Surrogate-model predictions

GaN (space group P63mc), Te migration by the interstitial mechanism, wurtzite, charge +2 | ML-estimated HSE06 | migration barrier 1.27 eV
wurtzite AlN, nearest-neighbor pair of interstitial nitrogen and molybdenum in place of one aluminum atom | ML-predicted HSE06 (remark: shallow levels aren't counted) | transition level above valence band (-1/-2) 4.51 eV
GaP, N(i), q = +2, zinc-blende | ML-predicted HSE06 | migration barrier 1.56 eV
hafnon (HfSiO4), As on Si's site next to Si on Hf's site | estimated HSE06 | stabilization energy of the pair in As_Si(-1) + Si_Hf(-2) → As_Si–Si_Hf(-3) 0.5 eV